{"compound": "ZrCo3B2", "space_group": "R-3m", "method": "ML-r²SCAN", "formation energy per atom [eV/atom]": -0.45}